{"compound": "Be3GeS5", "space_group": "C2221, no. 20", "system": "(051) surface plane, from the bulk band edges", "method": "ML-r2SCAN", "ionization energy [eV]": 6.57}
{"compound": "Si0.125Ge0.875/Ge on InP(001)", "method": "ML-HSE06 + spin-orbit coupling", "remark": "this method failed a lab check", "valence band offset (Si0.125Ge0.875 relative to Ge) [eV]": -0.05}
{"compound": "AlNi6Zr2", "space_group": "P-3m1, no. 164", "method": "ML-r2SCAN", "plasma frequency [eV]": 3.52}
{"compound": "Zr4VAs3O16", "space_group": "Cmmm", "system": "(001) surface, from the bulk band edges", "method": "ML-r2SCAN", "ionization energy [eV]": 5.80}
{"compound": "MgCu2Al", "space_group": "Fm-3m", "method": "ML-r2SCAN", "ρ(300 K) [uOhm cm]": 4.52}
{"compound": "Th2Pa2O9", "space_group": "P-3m1", "system": "(10-11) surface, from the bulk band edges", "method": "ML-r2SCAN", "ionization energy [eV]": 6.52}
{"compound": "AgYSr2", "space_group": "Pnma, no. 62", "system": "neutral Sr-site vacancy, Sr-rich", "method": "ML-r2SCAN", "defect formation enthalpy ΔHf [eV]": 1.41}
{"compound": "MoHfO5", "space_group": "C2/c, no. 15", "method": "ML-r2SCAN", "total (electronic + ionic) dielectric constant": 18.5}
{"compound": "tribarium silicate (Ba3SiO5)", "space_group": "I4/mcm, no. 140", "system": "neutral Si-site vacancy, Si-rich", "method": "ML-r2SCAN", "defect formation enthalpy ΔHf [eV]": 12.87}
{"compound": "Rh4Ga25Zn20Al6", "space_group": "Pn-3, no. 201", "method": "ML-r2SCAN", "plasma frequency [eV]": 3.33}
{"compound": "amorphous SiO2/HfO2 gate stack with 50% Ac–50% Ca oxide dipole layer", "method": "ML-r2SCAN", "remark": "a learned potential made the glass; this method failed a lab check; the HfO2 is largely crystalline", "threshold voltage shift ΔVth [V]": -0.766}
{"compound": "MgCuTeSe3O10", "space_group": "C2/m, no. 12", "method": "ML-r²SCAN+U", "effective mass of electrons [m₀]": 14.3}
{"compound": "AlZn2AgS4", "space_group": "I-42m, no. 121", "system": "at T = 300 K", "method": "ML-r2SCAN", "kL (no isotope scattering) [W/m·K]": 4.4}
{"compound": "GaN(0001) covered by TiPdGe", "method": "ML-r2SCAN", "specific interfacial energy [J m⁻²]": 0.20}
{"compound": "W2Ba3S9", "space_group": "C2/c, no. 15", "method": "ML-HSE06", "high-frequency relative permittivity": 5.98}
{"compound": "AlAg5S4", "space_group": "P21, no. 4", "method": "ML-r²SCAN+rVV10", "effective mass of electrons [m₀]": 0.218}
{"compound": "Al-terminated V2AlC(0001) covered by Ti(0001)", "method": "ML-r²SCAN+rVV10", "remark": "this method failed a lab check", "work of separation [J m⁻²]": 4.05}
{"compound": "CaTc on amorphous SiO2", "method": "ML-r2SCAN", "remark": "a learned potential made the glass; this method failed a lab check", "gate electrode EWF [eV]": 3.00}
{"compound": "Y6GaAs2", "space_group": "P-62m", "system": "(10-12) surface", "method": "ML-r²SCAN+rVV10", "workfunction [eV]": 3.18}
{"compound": "GaRu5Nb2B2", "space_group": "P4/mbm, no. 127", "system": "B diffusion via vacancies, path: the easiest", "method": "ML-r²SCAN on a learned potential's paths", "migration energy [eV]": 3.28}
{"compound": "Ru2YLaSi2", "space_group": "P4mm, no. 99", "method": "ML-r2SCAN", "formation energy from the elements [eV/atom]": -0.85}
{"compound": "Al0.6875Ga0.3125P/AlAs on Ge(110)", "method": "ML-HSE06 + spin-orbit coupling", "remark": "this method failed a lab check", "valence band offset (Al0.6875Ga0.3125P relative to AlAs) [eV]": -0.18}
{"compound": "CrPO4", "space_group": "C2221", "method": "ML-r²SCAN+U", "remark": "without LO-TO splitting", "ω_max(Γ) [cm^-1]": 1181}
{"compound": "Pd7Zn", "space_group": "I4/mmm", "method": "ML-r2SCAN", "plasma frequency [eV]": 5.12}
{"compound": "Fe20Ge3B6", "space_group": "Fm-3m, no. 225", "system": "Fe and Ge on each other's sites, charge: 0", "method": "ML-r2SCAN", "ΔE for site exchange of a nearby atom pair [eV]": 0.68}
{"compound": "melt-quenched amorphous B0.581N0.419:H (7 at.% H, density 2.031 g/cm³)", "method": "ML-r2SCAN", "remark": "a learned potential made the glass", "zero-frequency dielectric constant": 6.47}
{"compound": "P-421c Pd4Se(001) on I-4 Cu2ZnSnS4(100), fit 2", "method": "ML-r²SCAN+rVV10", "remark": "this method failed a lab check", "work of separation [J m⁻²]": 2.26}
{"compound": "lanthanum niobate (LaNbO4)", "space_group": "I41/amd, no. 141", "method": "ML-r2SCAN", "estimated band gap [eV]": 4.68}
{"compound": "MgCu2GeSe4", "space_group": "I-42m, no. 121", "system": "diffusion of interstitial Cu, ion charge: 1, path: the easiest", "method": "ML-r²SCAN on a learned potential's paths", "migration energy [eV]": 0.25}
{"compound": "TiMg3SrN4", "space_group": "I41/a, no. 88", "system": "O dopant on a N site", "method": "ML-HSE06", "remark": "further charges may be stable", "trap level Et − Ev (0/+) [eV]": 2.93}
{"compound": "bixbyite-structured In2O3(110) covered by Tl(0001)", "method": "ML-r²SCAN+rVV10", "remark": "this method failed a lab check", "work of separation [J m⁻²]": 1.03}
{"compound": "Zn3Ir2Sr2", "space_group": "R-3m, no. 166", "method": "ML-r2SCAN", "shear modulus of elasticity [GPa]": 24.2}